These calculated values have been blurred a little, so none is exact

## monoclinic HfO2, complex of F on the O site and Sr at a Hf site
approximate HSE06 results
remark: at or just beyond a band edge in HSE06
-1/-2 ionization level above the VBM: 5.72 eV